crystal & space group & case & functional & remark & result \\
\hline
a-Hf$_{0.37}$Mg$_{0.33}$Ta$_{0.3}$O$_{1.82}$ & - & - & ML-r2SCAN+rVV10 & a learned potential made the glass & formation energy E$_f$ -3.30 eV/atom \\
AuGe & Fm-3m & - & ML-r2SCAN & - & modulus of rigidity (G) 16.1 GPa \\
rhombohedral IrInNiLaO$_6$ & R3 & - & ML-r2SCAN+U & - & predicted band gap 0.22 eV \\
Ca in Cu at 500 K & - & - & ML-r2SCAN & - & GB segregation free energy -1.39 eV \\
B-terminated aluminium diboride-type AlB$_2$ (10$\bar{1}$4) covered by Pd (111) & - & - & ML-r2SCAN+rVV10 & this method failed a lab check & work of separation 3.90 J m⁻² \\
cubic Ga$_8$CrMo & Pm$\bar{3}$m & - & ML-r2SCAN & - & predicted band gap 0.00 eV \\
a-Si$_{0.53}$Ba$_{0.34}$B$_{0.13}$O$_{1.595}$ & - & - & ML-r2SCAN & a learned potential made the glass & static dielectric constant 8.3 \\
Ac2MgHfTe6 & P21/c & (001) surface & ML-r2SCAN+rVV10 & - & surface formation energy 0.60 J m⁻² \\
tetragonal BiPd$_2$Ca$_5$(105) slab & I4/mcm & - & ML-r2SCAN & - & surface formation energy 0.66 J m⁻² \\
triclinic ZnMgTeSe & P$\bar{1}$ & - & ML-r2SCAN & - & ion-clamped dielectric constant (r²SCAN) 5.62 \\
orthorhombic ZnBa$_2$SeS$_5$ & Cmc2$_1$ & - & ML-r2SCAN+rVV10 & - & modulus of rigidity (G) 20.1 GPa \\
Ra2Pd3Se4 & P4/nmm & - & ML-HSE06 & - & predicted band gap 0.05 eV \\
YCuSe2 & P21/c & neutral Cu vacancy, Cu-rich & ML-r2SCAN+rVV10 & - & ΔE$_f$ 0.16 eV \\
InBi/AlGaN$_2$ (10$\bar{1}$0) contact & - & - & ML-r2SCAN & - & energy per unit interface area 1.69 J m⁻² \\
cubic In$_{26}$BiO$_{27}$ & F$\bar{4}$3m & - & ML-r2SCANh & - & predicted band gap 0.14 eV \\
Ba2OSe & P4/nmm & - & ML-HSE06 & - & electronic part of the relative permittivity (ε$_{el}$) 4.31 \\
La$_3$In/Ge (100) contact & - & - & ML-r2SCAN with HSE06 band edges & this method failed a lab check & Φ$_{Bn}$ 0.24 eV \\
rhombohedral HfZn$_2$O$_4$ & R$\bar{3}$m & neutral Hf vacancy (V$_{Hf}$), Hf-rich & ML-r2SCAN & - & ΔE$_f$ 15.35 eV \\
monoclinic LiSi$_2$As$_3$ & Cc & - & ML-r2SCAN+rVV10 & without LO-TO splitting & highest Γ-point phonon frequency 458 1/cm \\
triclinic VRhInO$_6$ & P$\bar{1}$ & - & ML-HSE06 & - & predicted band gap 1.35 eV \\
a-Al$_{0.62}$Ta$_{0.25}$La$_{0.13}$O$_{1.75}$ & - & - & ML-r2SCAN with HSE06's shift & a learned potential made the glass; this method failed a lab check & predicted Tauc gap energy E$_T$ 5.18 eV \\
monoclinic Ga$_3$Cu$_3$Te$_4$Se$_2$ & C2 & Cu and Ga on each other's sites, charge: 0 & ML-r2SCAN+rVV10 & - & close anti-site pair energy 0.77 eV \\
amorphous Si42Zr41Y17 oxide & - & - & ML-r2SCAN+rVV10 & a learned potential made the glass & modulus of elasticity 98 GPa \\
cubic Zr$_3$Fe(110) slab & Pm$\bar{3}$m & - & ML-r2SCAN & - & surface formation energy 1.69 J m⁻² \\
B$_{13}$Mo$_{77}$W$_{10}$ metallic glass & - & - & ML-r2SCAN & a learned potential made the glass; the modulus is about 15% above a fully relaxed glass's & modulus of elasticity 197 GPa \\
amorphous SiO2/HfO2 with an oxide layer of 75% Zr and 25% Ba & - & - & ML-r2SCAN & a learned potential made the glass; this method failed a lab check; the HfO2 is largely crystalline & threshold-voltage change (ΔV$_{TH}$) -0.530 V \\
orthorhombic Fe$_2$Tb$_4$C$_3$(011) slab & Fmmm & - & ML-r2SCAN & - & work function 2.83 eV \\
In$_{0.6875}$Al$_{0.3125}$As$_{0.3125}$P$_{0.6875}$–Zn$_{0.125}$Cd$_{0.1875}$Mg$_{0.6875}$Se heterointerface, pseudomorphic on InAs(001) & - & - & ML-HSE06+SOC & this method failed a lab check & valence band lineup (first layer measured from the second layer) 1.08 eV \\
orthorhombic PdIrMg$_4$Tm$_2$ & Amm2 & - & ML-r2SCAN & - & modulus of rigidity (G) 29.1 GPa \\
PdGa/c-BN (001) contact & - & - & ML-r2SCAN with HSE06 band edges & this method failed a lab check & Φ$_{Bn}$ 3.21 eV \\
trigonal PuFeAcO$_6$ & P312 & - & ML-r2SCAN+U & without LO-TO splitting & highest Γ-point phonon frequency 664 1/cm \\
orthorhombic ZnCaF$_4$(131) slab & Cmmm & from the bulk band edges & ML-r2SCAN+U & - & ionization potential (IP) 8.43 eV \\